Estimates, from a fitted model

# ML-estimated lattice part of the thermal conductivity [W/mK]; ML-estimated Debye θ [K]; ML-estimated highest phonon frequency [meV]; ML-estimated bulk modulus [GPa]
Nd0.799La0.051Fe4As12 = 2.97, 410, 40.6, 121
CuGa0.78Al0.22Te2 = 5.5, 230, 37.1, 52
Pb0.75Mn0.25CrO3 (P21/m) = 2.40, 320, 92.8, 83
Cu0.01Bi2S0.08Te0.92Se2 = 0.69, 170, 22.4, 40.5
Ca5Sb6Pt2 = 1.45, 230, 25.8, 56
LaPd4Co12 = 4.81, 350, 35.3, 155
MgSb2Fe2 = 2.57, 270, 34.3, 64
Mg2CdSb2 = 1.00, 210, 27.0, 41.2
Ce0.91Fe3.8Ru0.2Sb11.97 = 1.47, 300, 32.5, 90
Sb3OI7 (P3m1) = 0.367, 110, 51.3, 14.1
CoGe2Te (Im-3) = 3.48, 300, 37.1, 89
GaGeS3 = 4.40, 250, 53.4, 39.8
Ba2MgCd3Sb2As2 = 1.56, 220, 27.7, 42.4
K3CaZn2SbP2 = 1.46, 270, 37.9, 32.4
Ge2Y2S5 = 1.71, 300, 43.0, 52
TiORu2 = 10.1, 440, 47.0, 266
BaBiSeO (P4/nmm) = 1.01, 190, 55.1, 45.9
CrTe0.91Sb0.09 = 2.33, 210, 30.4, 51
Eu0.98Tb0.02B4O7 = 10.9, 770, 159, 177
Ba3GaSb3 = 0.81, 180, 22.8, 30.6
Al3InSb4 = 11.2, 270, 40.2, 54
Nd0.85Fe4Sb11.75Br0.25 = 1.17, 300, 31.3, 88
Dy0.02Sc1.98GeSe = 6.3, 380, 33.4, 77
Al2CoIr = 23.3, 470, 44.3, 210